{"formula": "single-layer MoSe2 in contact with NiSi2(110)", "xc": "ML-r²SCAN+rVV10", "Wad (unrelaxed) [J m-2]": 0.37}
{"formula": "Ge7Os7Pd2TmU4", "sg": "P1, #1", "case": "neutral Ge vacancy (VGe), Ge-rich limit", "xc": "ML-r²SCAN", "energy of formation [eV]": 2.95}
{"formula": "CeFSe", "sg": "P4/nmm, #129", "xc": "ML-r²SCAN+U and PBEsol+U", "ε∞": 7.01}
{"formula": "BrCl4Rb5", "sg": "R-3m, #166", "case": "(10-17) facet", "xc": "ML-r²SCAN", "surface formation energy [J m-2]": 0.17}
{"formula": "Fm-3m PbTe(111) on I4/mmm Ca4P2O(001)", "xc": "ML-r²SCAN+rVV10 with HSE06 band edges", "valence band discontinuity ΔEv (positive if higher in PbTe) [eV]": 0.40}
{"formula": "CCoFO3", "sg": "P-1, #2", "xc": "ML-r²SCAN+rVV10", "hole effective mass [m0]": 6.9}
{"formula": "TiSi2(001) (Fddd)/BaSnO3(100), fit 2", "xc": "ML-r²SCAN+rVV10", "remark": "this method failed a lab check", "ideal work of separation (W_sep) [J m-2]": 2.29}
{"formula": "Be2O8Ti3", "sg": "I4/mmm, #139", "case": "Be vacancy migration, ion charge: 2, path: the easiest", "xc": "ML-r²SCAN on a learned potential's paths", "E_mig [eV]": 1.38}
{"formula": "AsCu3Ge3In6N13", "sg": "Pmn21, #31", "case": "(110) facet", "xc": "ML-RPBE", "energy of adsorption of CO (GGA-RPBE) [eV]": -0.98}
{"formula": "amorphous Ti-Nb-Sc-Zr-O (cation ratio Ti:Nb:Sc:Zr = 54:34:8:4)", "xc": "ML-r²SCAN", "remark": "a learned potential made the glass", "zero-frequency dielectric constant": 27.5}
{"formula": "Cu2In2SSe3", "sg": "C2, #5", "case": "H interstitial defect (H_i), under the most favorable growth conditions for the defect", "xc": "ML-r²SCAN with HSE06 band edges", "remark": "further charges may be stable", "E_form (EF at midgap) [eV]": 1.37}
{"formula": "amorphous Zr45W42Te13 oxide", "xc": "ML-r²SCAN+rVV10", "remark": "a learned potential made the glass", "elastic modulus [GPa]": 60}
{"formula": "caesium niobate", "sg": "P63/mmc, #194", "xc": "ML-r²SCAN", "formation energy from the elements [eV per atom]": -2.68}
{"formula": "GeHfMg2", "sg": "P4/mmm, #123", "xc": "ML-GGA-PBEsol", "G [GPa]": 51}
{"formula": "amorphous Zn/B-doped SiO2 (18 cation % Zn and 5 cation % B)", "xc": "ML-r²SCAN+rVV10", "remark": "a learned potential made the glass", "mass per unit volume [g cm⁻³]": 2.56}
{"formula": "film of Zn on AlGaN2(000-1)", "xc": "ML-r²SCAN with HSE06 band edges", "remark": "this method failed a lab check", "barrier height ΦBn [eV]": 2.19}